Learned estimates of DFT results for possibly hypothetical materials.

Compound & Symmetry & Case & Functional & Remark & Result \\
\hline
V$_3$O & Pm$\bar{3}$n & (211) slab & ML-r²SCAN & - & work function 3.8 eV \\
Ba$_x$Pb$_{1-x}$ZrO$_3$ (x = 0.5)/SrZr$_x$Sn$_{1-x}$O$_3$ (x = 0.25) heterojunction on a (001) SrTiO$_3$ substrate & - & - & an ML model of a dielectric-dependent hybrid with spin–orbit coupling & this method failed a lab check & electron barrier from the first layer into the second 0.5 eV \\
FeMgSi2O6 & C2/c & - & ML-r²SCAN+U & without LO-TO splitting & highest zone-center phonon 1046 cm-1 \\
Gd(OH)$_2$Cl & P2$_1$/m & - & ML-r²SCAN & - & formation energy -2.3 eV/atom \\
Sr$_2$Si (distrontium silicide) & Pnma & (102) slab & ML-r²SCAN & - & surface energy 0.7 J/m2 \\
amorphous Ta45Ti36Y19 oxide & - & - & ML-r²SCAN & a learned potential made the glass & static dielectric constant 22 \\
amorphous In67W29Ge4 oxide & - & - & ML-r²SCAN & a learned potential made the glass & static dielectric constant 15 \\
Cd$_3$Cr$_2$Fe(PO$_4$)$_6$ & R3 & - & ML-r²SCAN+U & - & formation energy -2.2 eV/atom \\
GaCrTe$_3$ & P2$_1$/m & - & ML-HSE & - & predicted band gap 0.3 eV \\
Im-3m K(110) on R-3c LaAlO3(10-14) & - & - & ML-r²SCAN+rVV10 with HSE06 band edges & this method failed a lab check & electron barrier 0.6 eV \\
Rh (100) grown on HfSi$_2$ (010) & - & - & ML-r²SCAN+rVV10 & this method failed a lab check & work of separation 6.1 J/m² \\
c-BN (110) with a V$_2$AlC (0001) overlayer & - & - & ML-r²SCAN+rVV10 with HSE06 band edges & this method failed a lab check & electron barrier 3.1 eV \\